Learned estimates of DFT results for possibly hypothetical materials:

crystal, space group, functional, ρλ along the most favorable axis [×10⁻¹⁶ Ω m²]
Bi1 Mg5 Sc6, Cmmm, ML-r2SCAN+rVV10, 21.3
Ag5 Al1 Zn2, Pbam, ML-DFT (r2SCAN), 9.8